According to ML-r²SCAN with HSE06's shift, glassy In29Se71 (remark: a learned potential made the glass; this method failed a lab check) has an estimated optical band gap Eg from the Tauc plot of 1.32 eV. At the ML-r²SCAN with HSE06's shift level, glassy Sb43Bi20Se37 (remark: a learned potential made the glass; this method failed a lab check) shows an estimated optical band gap Eg from the Tauc plot of 0.60 eV. At the ML-r²SCAN with HSE06's shift level, glassy 64.7SiO2–15.6Al2O3–16.2TiO2–3.5HfO2 (mol%) (remark: a learned potential made the glass; this method failed a lab check) shows an estimated optical band gap Eg from the Tauc plot of 4.55 eV. At the ML-r²SCAN with HSE06's shift level, glassy 35.1Al2O3–44.6SiO2–20.3HfO2 (mol%) (remark: a learned potential made the glass; this method failed a lab check) shows an estimated optical band gap Eg from the Tauc plot of 6.14 eV. At the ML-r²SCAN with HSE06's shift level, glassy Sb40S31Te29 (remark: a learned potential made the glass; this method failed a lab check) shows an estimated optical band gap Eg from the Tauc plot of 1.03 eV. At the ML-r²SCAN with HSE06's shift level, glassy Ga17Si9Se43S31 (remark: a learned potential made the glass; this method failed a lab check) shows an estimated optical band gap Eg from the Tauc plot of 1.69 eV. At the ML-r²SCAN with HSE06's shift level, amorphous Si78La22 oxynitride with 31% N (remark: a learned potential made the glass; this method failed a lab check) shows an estimated optical band gap Eg from the Tauc plot of 5.08 eV. According to ML-r²SCAN with HSE06's shift, glassy Al0.72Sr0.17Si0.11O0.588N0.588 (remark: a learned potential made the glass; this method failed a lab check) has an estimated optical band gap Eg from the Tauc plot of 4.17 eV. According to ML-r²SCAN with HSE06's shift, amorphous Zr75Ti25 oxide (remark: a learned potential made the glass; this method failed a lab check) has an estimated optical band gap Eg from the Tauc plot of 4.39 eV. At the ML-r²SCAN with HSE06's shift level, amorphous Ni43Ta36Hf21 oxide (remark: a learned potential made the glass; this method failed a lab check) shows an estimated optical band gap Eg from the Tauc plot of 4.65 eV. At the ML-r²SCAN with HSE06's shift level, glassy Ga38Te62 (remark: a learned potential made the glass; this method failed a lab check) shows an estimated optical band gap Eg from the Tauc plot of 0.93 eV. According to ML-r²SCAN with HSE06's shift, amorphous Ga30Sb31Se39 (remark: a learned potential made the glass; this method failed a lab check) has an estimated optical band gap Eg from the Tauc plot of 0.75 eV. According to ML-r²SCAN with HSE06's shift, glassy In39Ge24Se37 (remark: a learned potential made the glass; this method failed a lab check) has an estimated optical band gap Eg from the Tauc plot of 0.40 eV. At the ML-r²SCAN with HSE06's shift level, amorphous Hf51Nb43Ta6 oxide (remark: a learned potential made the glass; this method failed a lab check) shows an estimated optical band gap Eg from the Tauc plot of 4.32 eV. According to ML-r²SCAN with HSE06's shift, glassy Ga17S12Ge7Se64 (remark: a learned potential made the glass; this method failed a lab check) has an estimated optical band gap Eg from the Tauc plot of 1.52 eV. According to ML-r²SCAN with HSE06's shift, glassy Ge54As12Li34 (remark: a learned potential made the glass; this method failed a lab check) has an estimated optical band gap Eg from the Tauc plot of 1.13 eV. At the ML-r²SCAN with HSE06's shift level, amorphous La43Si22Zr20Sc15 oxide (remark: a learned potential made the glass; this method failed a lab check) shows an estimated optical band gap Eg from the Tauc plot of 5.54 eV. At the ML-r²SCAN with HSE06's shift level, glassy Ga16Si84 (remark: a learned potential made the glass; this method failed a lab check) shows an estimated optical band gap Eg from the Tauc plot of 1.27 eV. According to ML-r²SCAN with HSE06's shift, glassy 48.3SiO2–36.8BaO–10.9Y2O3–4La2O3 (mol%) (remark: a learned potential made the glass; this method failed a lab check) has an estimated optical band gap Eg from the Tauc plot of 5.93 eV. According to ML-r²SCAN with HSE06's shift, glassy 22.7Al2O3–42.9CaO–34.4SiO2 (mol%) (remark: a learned potential made the glass; this method failed a lab check) has an estimated optical band gap Eg from the Tauc plot of 6.02 eV. According to ML-r²SCAN with HSE06's shift, glassy 73Al2O3–27B2O3 (mol%) (remark: a learned potential made the glass; this method failed a lab check) has an estimated optical band gap Eg from the Tauc plot of 6.12 eV. According to ML-r²SCAN with HSE06's shift, amorphous Si87Fe13 oxynitride with 48% N (remark: a learned potential made the glass; this method failed a lab check) has an estimated optical band gap Eg from the Tauc plot of 4.09 eV. At the ML-r²SCAN with HSE06's shift level, glassy Ge33As23Nb27Se17 (remark: a learned potential made the glass; this method failed a lab check) shows an estimated optical band gap Eg from the Tauc plot of 1.60 eV. According to ML-r²SCAN with HSE06's shift, amorphous Si80B20 oxynitride with 53% N (remark: a learned potential made the glass; this method failed a lab check) has an estimated optical band gap Eg from the Tauc plot of 4.99 eV.